{"formula": "amorphous Zn0.51Hf0.28Ge0.21Ox", "xc": "ML-r2SCAN+rVV10", "remark": "a learned potential made the glass", "ρ [g/cc]": 6.59}
{"formula": "DyPdGe", "sg": "Pnma", "xc": "ML-r2SCAN meta-GGA", "bulk modulus B [GPa]": 117}
{"formula": "Cs3NaAl4Te8", "sg": "C2/c", "xc": "ML-r2SCAN+rVV10", "ΔH_f [eV/atom]": -0.94}
{"formula": "Cd(0001)/SrO-ended SrTiO3(001)", "xc": "ML-r2SCAN+rVV10 with HSE06 band edges", "Schottky barrier to the conduction band [eV]": 1.04}
{"formula": "amorphous Al0.74Si0.17Y0.09Ox", "xc": "an ML model of a learned potential", "ρ [g/cc]": 3.05}
{"formula": "(110) Zr2CoZn surface", "sg": "P4/mmm", "xc": "ML-r2SCAN+rVV10", "surface energy σ [J/m2]": 2.00}
{"formula": "(110) Ce2CI3 surface", "sg": "Pbcn", "xc": "ML-r2SCAN+D4", "IP [eV]": 4.45}
{"formula": "Ba9RaSr8Ta6O33", "sg": "P-1", "case": "(001) surface, from the bulk band edges", "xc": "ML-r2SCAN meta-GGA", "IP [eV]": 3.47}
{"formula": "Pd(111) on B-ended AlB2(10−14) (aluminium diboride structure)", "xc": "ML-r2SCAN+rVV10", "remark": "this method failed a lab check", "ideal work of separation [J/m2]": 3.90}
{"formula": "amorphous In0.44Ti0.43Ga0.13Ox", "xc": "ML-r2SCAN+rVV10", "remark": "a learned potential made the glass", "tensile modulus [GPa]": 113}
{"formula": "(100) SrHfSiO5 surface", "sg": "C2/c", "xc": "ML-r2SCAN meta-GGA", "IP [eV]": 6.33}
{"formula": "AgZnInS3", "sg": "Cm", "case": "Ag on the Zn site", "xc": "ML-HSE06 hybrid DFT", "remark": "further charges may be stable", "acceptor ionization energy (0/1−) [eV]": 0.24}